| Crystal | Space group | Case | Functional | Remark | Result |
|---|---|---|---|---|---|
| Sr<sub>3</sub>SiO | Imma, orthorhombic | Sr<sub>i</sub> migration, ion charge: 2, path: the easiest | ML-r²SCAN on a learned potential's paths | - | migration barrier 0.12 eV |
| SrLa<sub>4</sub>Ti<sub>4</sub>O<sub>15</sub> | P-3c1, trigonal | - | ML-DFT (r2SCAN) | - | electronic permittivity 5.46 |
| Ba<sub>6</sub>Sc<sub>2</sub>Ga<sub>4</sub>O<sub>15</sub> | Cc, monoclinic | - | ML-DFT (r2SCAN) | - | electronic permittivity by r2SCAN 3.84 |
| Am<sub>5</sub>ZnTe<sub>4</sub> | I4/m, tetragonal | (100) facet | ML-r²SCAN+rVV10 | - | work function 3.25 eV |
| tetragonal Si<sub>3</sub>Ge (112) [diamond structure (110)] covered by orthorhombic potassium niobate (010) | - | - | ML-r²SCAN+rVV10 | this method failed a lab check | work of separation 1.62 J/m² |
| C6H8ClNO3 | P21/c | N migration by the vacancy mechanism, charge: 1, path: the easiest | ML-r²SCAN on a learned potential's paths | - | migration barrier 1.22 eV |
| Mn<sub>3</sub>Se<sub>3</sub>Hf<sub>2</sub>O<sub>16</sub> | P1, triclinic | - | ML-r²SCAN+U | - | hole mass 16.6 m_e |
| melt-quenched amorphous Si<sub>0.79</sub>Al<sub>0.17</sub>La<sub>0.04</sub>O<sub>x</sub> | - | - | ML-DFT (r2SCAN) | a learned potential made the glass | formation energy -2.98 eV/atom |
| melt-quenched amorphous silicon zirconium oxynitride (Si<sub>0.94</sub>Zr<sub>0.06</sub>O<sub>1.063</sub>N<sub>0.624</sub>) | - | - | ML-r²SCAN+rVV10 | a learned potential made the glass | Young's modulus 131 GPa |
| Sr<sub>3</sub>Mg<sub>5</sub>Ti<sub>2</sub>Ga<sub>6</sub>Ru<sub>3</sub> | P4/mmm, tetragonal | - | ML-DFT (r2SCAN) | - | predicted band gap 0.00 eV |
| NiIn<sub>2</sub>Mn | P4mm, tetragonal | - | ML-hybrid DFT (HSE06) | - | predicted band gap 0.00 eV |
| Sb(0001) on Al2O3(100) (β-gallia structure) | - | - | ML-r²SCAN+rVV10 with HSE06 band edges | - | electron barrier 3.10 eV |
| KY(PoO<sub>3</sub>)<sub>2</sub> | Pnma, orthorhombic | - | ML-hybrid DFT (HSE06) | - | predicted band gap 3.38 eV |
| melt-quenched amorphous Zr<sub>0.48</sub>Si<sub>0.31</sub>Bi<sub>0.21</sub>O<sub>x</sub> | - | - | ML-r²SCAN with HSE06's shift | a learned potential made the glass; this method failed a lab check | predicted Tauc gap 4.51 eV |
| cubic strontium fluoride (111) grown on cubic cadmium telluride (110) | - | - | ML-r²SCAN+rVV10 with HSE06 band edges | - | valence offset (film less substrate) -4.52 eV |
| amorphous Ti18Zr82 | - | - | ML-r²SCAN with HSE06's shift | a learned potential made the glass; this method failed a lab check | predicted Tauc gap 2.54 eV |